compound	space group	theory	plasma frequency [eV]
LaPd2Ga4	P42/mnm	ML-r²SCAN	4.31
CS₂SrZr₄	I4/mmm, no. 139	ML-r²SCAN	3.38
Y13Ag2	P-1	ML-r²SCAN	1.39
CaCr₄P₃	Pm3̄m, no. 221	ML-r²SCAN	2.75
AuC₂Mg₃ScSe	P4̄m2, no. 115	ML-r²SCAN	2.62
La5AsBi4	I4/m	ML-r2SCAN+rVV10	1.34
V2Ge3Mo2Pd8Pt2	P-3m1	ML-r²SCAN	3.06
SiZnZr	P4/mmm, no. 123	ML-r²SCAN	4.21
Ca₃Hf₆InSr₁₃	Im3̄, no. 204	ML-r²SCAN	1.38
Sb₄TeY₅	I4/m, no. 87	ML-r2SCAN+rVV10	3.27
P₆Pb₂Pd₂₁	Fm3̄m, no. 225	ML-r²SCAN	3.05
CrSi₉Zr₂	P4/mmm, no. 123	ML-r²SCAN	3.75
AuBaBi₃In₈	P1, no. 1	ML-r2SCAN+rVV10	3.56
LaMgPtV₂Y	P6̄c2, no. 188	ML-r²SCAN	1.82
AlGe₄MoZr₂	I4/mmm, no. 139	ML-r²SCAN	3.56
Al₃C₄Y₅	C2/m, no. 12	ML-r²SCAN	2.36
Al₂MnNb₈	I4̄m2, no. 119	ML-r²SCAN	2.80
GaMnNiRh	F4̄3m, no. 216	ML-r²SCAN	5.51
Pd₉SnY₂	P4/mmm, no. 123	ML-r²SCAN	3.36
S₄Se₂Ta₂W	P3m1, no. 156	ML-r2SCAN+rVV10	1.81
ScPd5Ga	P4/mmm	ML-r²SCAN	4.55
BCo₄₇HSi₂₃	Pm, no. 6	ML-r²SCAN	1.81
Ti18Mo3Ru5Au10	Pbam	ML-r²SCAN	2.45
NiRu₄Zr₅	P4/mmm, no. 123	ML-r²SCAN	3.73
CuGaPdSc	F4̄3m, no. 216	ML-r²SCAN	5.32
Hg₄LaSe₈	R3̄m, no. 166	ML-r²SCAN	1.83
PtRh₃Y₄	R3̄m, no. 166	ML-r²SCAN	5.20
Zr4CuN2	Cmcm	ML-r²SCAN	3.13
ScHfPbGe3	Amm2	ML-r²SCAN	4.14
G-phase Ge₇Ni₁₆Sc₆	-	ML-r²SCAN	2.23
Cu₃Ni₅Si₂YZn	Pmmm, no. 47	ML-r²SCAN	4.30
TiS2	P-3m1	ML-r2SCAN+rVV10	1.06